Learned estimates of DFT results for real and hypothetical materials.

With ML-r2SCAN+rVV10 with HSE06 band edges, we obtain for trigonal hafnium disulfide (0001) on rhombohedral Bi2GeTe4 (0001) a hole barrier from HfS2 into Bi2GeTe4 of -1.48 eV.
With ML-r2SCAN on a learned potential's paths, we obtain for sodium vacancy hopping in B9NNa in R-3m (ion charge: 2, path: the easiest) a diffusion energy barrier of 0.88 eV.
With ML-r2SCAN meta-GGA, we obtain for amorphous Ge63Zn37 oxynitride with 50% N (remark: a learned potential made the glass) a static relative permittivity εr of 11.4.
Calculations on Cl on O's site in ErPO4 in I41/amd with ML-DD-RSH-CAM (remark: further charges may be stable; 4f levels left out) yield a (+1/0) thermodynamic transition level above the valence band edge of 6.32 eV.
With an ML model of the study of adsorption in HSE06 (starting from r2SCAN's structures), we obtain for a (001) slab of In2ORhSc2Si in P4/nmm an adsorption energy E_ads of H at the HSE06 level of -0.02 eV.
With ML-r2SCAN with HSE06's shift, we obtain for amorphous Sn78In11Ga11 oxide (remark: a learned potential made the glass; this method failed a lab check) an estimated optical band gap Eg from the Tauc plot of 2.22 eV.
Calculations on Vac_O× in Ge3O12Tm4 in P-1 (O-rich conditions) with ML-r2SCAN meta-GGA yield a formation energy E_f of 4.14 eV.
Calculations on a-Ta0.45Bi0.3Pb0.25O1.82 with ML-r2SCAN+rVV10 (remark: a learned potential made the glass) yield a volumetric mass density of 8.24 g/cm3.
Calculations on a-S0.76P0.24 with ML-r2SCAN+rVV10 (remark: a learned potential made the glass) yield an energy of formation of -0.12 eV per atom.
Calculations on CaCrO6Sn in C2/m (T/K = 300) with ML-r2SCAN meta-GGA yield a lattice thermal conductivity without isotope scattering of 3.9 W/(m·K).
With ML-r2SCAN+rVV10, we obtain for amorphous Sb6Se50Te44 (remark: a learned potential made the glass) a Young modulus of 17.1 GPa.
Calculations on a (010) slab of lanthanum dicyanamide (LaC6N9) in Cmcm (from the bulk band edges) with ML-HSE06 hybrid DFT yield an ionization potential of 7.75 eV.
With ML-r2SCAN meta-GGA, we obtain for CaSr in Pm-3m an intrinsic resistivity at 300 K of 11.8 μΩ cm.
With ML-PBE0, we obtain for Ba8Ca23HgO32 in Pmmm an estimated bandgap energy of 3.80 eV.
Calculations on the (110) surface of K5AgI4 in I4/m with ML-r2SCAN+rVV10 yield a γ_surf of 0.20 J m⁻².
With ML-r2SCAN meta-GGA, we obtain for AlFe2Mg3 in P-3m1 a shear modulus of 39.8 GPa.